Near room temperature, the ML-estimated bulk modulus B of Re0.08B2Mo0.92 is 299 GPa.
The ML-estimated incompressibility of BiPbPt2 is 132 GPa.
Ni3SnSe5 (RT): ML-estimated bulk modulus = 42.4 GPa
Ho2B3C2 (Cmmm) is described by an ML-estimated bulk modulus B of 174 gigapascals.
# ML-estimated bulk modulus of Rb2SBr6: 13.2 GPa
Among its properties, Cr2PtS4 has an ML-estimated bulk modulus B of 60 GPa.
The ML-estimated bulk modulus of NiGa2Cl8 is 12 GPa.
Nominal ML-estimated bulk modulus of Sc0.36Re0.64: 210 GPa